# Surrogate-model predictions for known or invented materials (not calculations)

crystal  theory  remark  result
interface of Ba₀.₅Sr₀.₅TiO₃ with YSc₀.₅In₀.₅O₃, pseudomorphic on BaSnO₃(001)  an ML model of a dielectric-dependent hybrid + spin-orbit coupling  this method failed a lab check  band offset CBM(YSc₀.₅In₀.₅O₃) − CBM(Ba₀.₅Sr₀.₅TiO₃) 2.52 eV
interface of La₀.₅Bi₀.₅ScO₃ with AgTaO₃, pseudomorphic on SrTiO₃(001)  an ML model of a dielectric-dependent hybrid + spin-orbit coupling  this method failed a lab check  band offset CBM(AgTaO₃) − CBM(La₀.₅Bi₀.₅ScO₃) -0.79 eV
Ba0.5Sr0.5TiO3/BaHf0.75Sn0.25O3 on BaSnO3(001)  an ML model of a dielectric-dependent hybrid + spin-orbit coupling  this method failed a lab check  band offset CBM(BaHf₀.₇₅Sn₀.₂₅O₃) − CBM(Ba₀.₅Sr₀.₅TiO₃) 2.40 eV
interface of β-Al₀.₅In₀.₅GaO₃ with β-Al₀.₇₅Ga₁.₂₅O₃, pseudomorphic on β-Ga₂O₃(2̄01)  an ML model of a dielectric-dependent hybrid + spin-orbit coupling  this method failed a lab check  band offset CBM(β-Al₀.₇₅Ga₁.₂₅O₃) − CBM(β-Al₀.₅In₀.₅GaO₃) 0.48 eV
interface of YLuO₃ with NaSbO₃, pseudomorphic on BaTiO₃(001)  an ML model of a dielectric-dependent hybrid + spin-orbit coupling  this method failed a lab check  band offset CBM(NaSbO₃) − CBM(YLuO₃) -4.04 eV
interface of CaZrO₃ with KNbO₃, pseudomorphic on BiIn₀.₇₅Lu₀.₂₅O₃(001)  an ML model of a dielectric-dependent hybrid + spin-orbit coupling  this method failed a lab check  band offset CBM(KNbO₃) − CBM(CaZrO₃) -2.75 eV
interface of Sr₀.₅Pb₀.₅Zr₀.₂₅Sn₀.₇₅O₃ with PbHfO₃, pseudomorphic on BaZr₀.₅Ti₀.₅O₃(001)  an ML model of a dielectric-dependent hybrid + spin-orbit coupling  this method failed a lab check  band offset CBM(PbHfO₃) − CBM(Sr₀.₅Pb₀.₅Zr₀.₂₅Sn₀.₇₅O₃) -0.72 eV
interface of PbHfO₃ with Ba₀.₅Pb₀.₅TiO₃, pseudomorphic on Sr₀.₅Pb₀.₅Hf₀.₂₅Sn₀.₇₅O₃(001)  an ML model of a dielectric-dependent hybrid + spin-orbit coupling  this method failed a lab check  band offset CBM(Ba₀.₅Pb₀.₅TiO₃) − CBM(PbHfO₃) -0.95 eV
interface of SrTiO₃ with PbHf₀.₅Ge₀.₅O₃, pseudomorphic on BaTiO₃(001)  an ML model of a dielectric-dependent hybrid + spin-orbit coupling  this method failed a lab check  band offset CBM(PbHf₀.₅Ge₀.₅O₃) − CBM(SrTiO₃) 0.29 eV
interface of β-Al₁.₅In₀.₂₅Ga₀.₂₅O₃ with β-Al₀.₂₅In₀.₂₅Ga₁.₅O₃, pseudomorphic on β-In₀.₂₅Ga₁.₇₅O₃(2̄01)  an ML model of a dielectric-dependent hybrid + spin-orbit coupling  this method failed a lab check  band offset CBM(β-Al₀.₂₅In₀.₂₅Ga₁.₅O₃) − CBM(β-Al₁.₅In₀.₂₅Ga₀.₂₅O₃) -0.84 eV
interface of NaTa₀.₂₅Nb₀.₇₅O₃ with BaSnO₃, pseudomorphic on KTaO₃(001)  an ML model of a dielectric-dependent hybrid + spin-orbit coupling  this method failed a lab check  band offset CBM(BaSnO₃) − CBM(NaTa₀.₂₅Nb₀.₇₅O₃) -0.14 eV
LaAl0.75Sc0.25O3/LaAlO3 on NdGaO3(001)  an ML model of a dielectric-dependent hybrid + spin-orbit coupling  this method failed a lab check  band offset CBM(LaAlO₃) − CBM(LaAl₀.₇₅Sc₀.₂₅O₃) -0.47 eV
PbTiO3/Ba0.5Pb0.5Hf0.25Ti0.75O3 on PrScO3(001)  an ML model of a dielectric-dependent hybrid + spin-orbit coupling  this method failed a lab check  band offset CBM(Ba₀.₅Pb₀.₅Hf₀.₂₅Ti₀.₇₅O₃) − CBM(PbTiO₃) -0.05 eV
interface of La₀.₅Y₀.₅ScO₃ with Na₀.₅Ag₀.₅TaO₃, pseudomorphic on PrScO₃(001)  an ML model of a dielectric-dependent hybrid + spin-orbit coupling  this method failed a lab check  band offset CBM(Na₀.₅Ag₀.₅TaO₃) − CBM(La₀.₅Y₀.₅ScO₃) -2.30 eV
interface of β-Al₁.₅In₀.₅O₃ with β-Al₁.₂₅In₀.₅Ga₀.₂₅O₃, pseudomorphic on β-Al₀.₂₅In₀.₂₅Ga₁.₅O₃(001)  an ML model of a dielectric-dependent hybrid + spin-orbit coupling  this method failed a lab check  band offset CBM(β-Al₁.₂₅In₀.₅Ga₀.₂₅O₃) − CBM(β-Al₁.₅In₀.₅O₃) -0.35 eV
interface of β-In₀.₂₅Ga₁.₇₅O₃ with β-Al₁.₅Ga₀.₅O₃, pseudomorphic on β-Ga₂O₃(010)  an ML model of a dielectric-dependent hybrid + spin-orbit coupling  this method failed a lab check  band offset CBM(β-Al₁.₅Ga₀.₅O₃) − CBM(β-In₀.₂₅Ga₁.₇₅O₃) 1.69 eV
interface of SrZr₀.₂₅Sn₀.₇₅O₃ with KNbO₃, pseudomorphic on Ba₀.₅Sr₀.₅Sn₀.₂₅Ti₀.₇₅O₃(001)  an ML model of a dielectric-dependent hybrid + spin-orbit coupling  this method failed a lab check  band offset CBM(KNbO₃) − CBM(SrZr₀.₂₅Sn₀.₇₅O₃) -2.06 eV
interface of SrSnO₃ with SrZrO₃, pseudomorphic on SrTiO₃(001)  an ML model of a dielectric-dependent hybrid + spin-orbit coupling  this method failed a lab check  band offset CBM(SrZrO₃) − CBM(SrSnO₃) 1.54 eV
interface of β-Al₀.₇₅Ga₁.₂₅O₃ with β-Al₁.₂₅Ga₀.₇₅O₃, pseudomorphic on β-Al₁.₅In₀.₂₅Ga₀.₂₅O₃(001)  an ML model of a dielectric-dependent hybrid + spin-orbit coupling  this method failed a lab check  band offset CBM(β-Al₁.₂₅Ga₀.₇₅O₃) − CBM(β-Al₀.₇₅Ga₁.₂₅O₃) 0.49 eV
β-In0.25Ga1.75O3/β-Al1.5Ga0.5O3 on β-Ga2O3(001)  an ML model of a dielectric-dependent hybrid + spin-orbit coupling  this method failed a lab check  band offset CBM(β-Al₁.₅Ga₀.₅O₃) − CBM(β-In₀.₂₅Ga₁.₇₅O₃) 1.42 eV
interface of β-Ga₂O₃ with β-Al₀.₂₅Ga₁.₇₅O₃, pseudomorphic on β-Al₁.₂₅In₀.₅Ga₀.₂₅O₃(2̄01)  an ML model of a dielectric-dependent hybrid + spin-orbit coupling  this method failed a lab check  band offset CBM(β-Al₀.₂₅Ga₁.₇₅O₃) − CBM(β-Ga₂O₃) 0.17 eV
interface of KNb₀.₇₅Sb₀.₂₅O₃ with BaZrO₃, pseudomorphic on Sr₀.₅Pb₀.₅ZrO₃(001)  an ML model of a dielectric-dependent hybrid + spin-orbit coupling  this method failed a lab check  band offset CBM(BaZrO₃) − CBM(KNb₀.₇₅Sb₀.₂₅O₃) 2.06 eV
K0.5Na0.5NbO3/Ba0.5Sr0.5TiO3 on SrTiO3(001)  an ML model of a dielectric-dependent hybrid + spin-orbit coupling  this method failed a lab check  band offset CBM(Ba₀.₅Sr₀.₅TiO₃) − CBM(K₀.₅Na₀.₅NbO₃) 0.50 eV
interface of Ba₀.₅Pb₀.₅HfO₃ with Sr₀.₅Ca₀.₅Zr₀.₇₅Ti₀.₂₅O₃, pseudomorphic on SrHfO₃(001)  an ML model of a dielectric-dependent hybrid + spin-orbit coupling  this method failed a lab check  band offset CBM(Sr₀.₅Ca₀.₅Zr₀.₇₅Ti₀.₂₅O₃) − CBM(Ba₀.₅Pb₀.₅HfO₃) -0.25 eV
SrZrO3/BaSnO3 on K0.5Ag0.5NbO3(001)  an ML model of a dielectric-dependent hybrid + spin-orbit coupling  this method failed a lab check  band offset CBM(BaSnO₃) − CBM(SrZrO₃) -2.48 eV
PbSnO3/KNbO3 on Sr0.5Pb0.5SnO3(001)  an ML model of a dielectric-dependent hybrid + spin-orbit coupling  this method failed a lab check  band offset CBM(KNbO₃) − CBM(PbSnO₃) -0.58 eV
interface of PbTiO₃ with Ba₀.₅Ca₀.₅TiO₃, pseudomorphic on SrHf₀.₂₅Ti₀.₇₅O₃(001)  an ML model of a dielectric-dependent hybrid + spin-orbit coupling  this method failed a lab check  band offset CBM(Ba₀.₅Ca₀.₅TiO₃) − CBM(PbTiO₃) 0.04 eV
interface of K₀.₅Ag₀.₅NbO₃ with KNbO₃, pseudomorphic on CaTiO₃(001)  an ML model of a dielectric-dependent hybrid + spin-orbit coupling  this method failed a lab check  band offset CBM(KNbO₃) − CBM(K₀.₅Ag₀.₅NbO₃) -0.10 eV
β-Al0.5In0.25Ga1.25O3/β-Al1.25Ga0.75O3 on β-Al0.75Ga1.25O3(010)  an ML model of a dielectric-dependent hybrid + spin-orbit coupling  this method failed a lab check  band offset CBM(β-Al₁.₂₅Ga₀.₇₅O₃) − CBM(β-Al₀.₅In₀.₂₅Ga₁.₂₅O₃) 1.17 eV
interface of β-In₀.₅Ga₁.₅O₃ with β-In₀.₂₅Ga₁.₇₅O₃, pseudomorphic on β-Ga₂O₃(001)  an ML model of a dielectric-dependent hybrid + spin-orbit coupling  this method failed a lab check  band offset CBM(β-In₀.₂₅Ga₁.₇₅O₃) − CBM(β-In₀.₅Ga₁.₅O₃) 0.17 eV
interface of SrSnO₃ with AgNb₀.₂₅Sb₀.₇₅O₃, pseudomorphic on SrHf₀.₂₅Ti₀.₇₅O₃(001)  an ML model of a dielectric-dependent hybrid + spin-orbit coupling  this method failed a lab check  band offset CBM(AgNb₀.₂₅Sb₀.₇₅O₃) − CBM(SrSnO₃) -1.33 eV
interface of SrSnO₃ with Ba₀.₅Sr₀.₅Zr₀.₇₅Sn₀.₂₅O₃, pseudomorphic on SrTiO₃(001)  an ML model of a dielectric-dependent hybrid + spin-orbit coupling  this method failed a lab check  band offset CBM(Ba₀.₅Sr₀.₅Zr₀.₇₅Sn₀.₂₅O₃) − CBM(SrSnO₃) 1.68 eV